Machine-learning estimates

Formula & Space group & Functional & Compressional wave velocity [km s⁻¹] \\
\hline
Ca2Cu3ZnP4 & P-4m2 & ML-r2SCAN & 5.62 \\
SrLa3Zr9In2Ga15 & P-3m1 & ML-r2SCAN & 4.56 \\
tungsten manganese beryllium boride WMnBeB2 & Imm2 & ML-r2SCAN & 7.31 \\
HfRh2 & P6/mmm & ML-r2SCAN & 4.78 \\
intermetallic Tm2ZnSn4Au2 & P4/mbm & ML-r2SCAN & 3.23 \\
ruthenium tin germanide Ru2SnGe & I-4m2 & ML-r2SCAN & 5.24 \\
intermetallic Zn2InGa9 & P6/mmm & ML-r2SCAN & 3.33 \\
magnesium aluminum fluoride MgAl2F8 & C2/c & ML-r2SCAN+rVV10 & 6.13 \\
bismuth indium chromium oxide BiIn2CrO6 & R3 & ML-r2SCAN+U & 5.58 \\
LaYScAgAu5 & R3m & ML-r2SCAN & 3.33 \\
Y4NbGa3 & I4/mmm & ML-r2SCAN & 4.56 \\
Ca2Zr2Sc6P3Rh7 & P4/mmm & ML-r2SCAN & 5.35 \\